# Values estimated by a neural network for real and hypothetical materials

[ML-r²SCAN+rVV10 with HSE06 band edges] 1L TiS3/RuAl(110) interface (remark: this method failed a lab check): electron barrier = 0.04 eV
[ML-r²SCAN+rVV10 with HSE06 band edges] 1L ZrS2/Bi(01-12) interface (remark: this method failed a lab check): electron barrier = 0.29 eV